Estimates, from a fitted model

# ML-estimated mean atomic volume [Å³/atom]
GdH6F3N2 9.10
As3Hg2I (Pbcn) 27.0
HgPd2 16.22
LiI0.25Br0.75 23.1
CsLu2CuSe4 (Cmcm) 26.1
B3Ca4ErS10 21.1
H6Hg2NiO6 9.74
B2Ga2K2S7 23.6
Au2GeLu 18.61
Na14Al2.4Fe1.6O13 13.64
CsH3OV 15.71
H4KPr 15.45
I4SrZn (Pbcn) 39.6
Cl2MoO2 21.0
F4N6O2Sr 14.18
BaEu0.5Ce1.5NiSe5 25.9
Br6HfSr (P21/c) 33.2
CsO2Y 18.43
Ca3F6O6P4 (I-43m) 14.82
INd3Se8Si2 26.4
CuNdO3Sr 16.37
Ru7PdS16 15.09
FPrTe 22.8
AgI4Cl15 30.1